Properties predicted by machine learning:

## CsNaMgNpO5 (space group I41md)
ML-DFT-r2SCAN results
hole effective mass: 29.5 m_0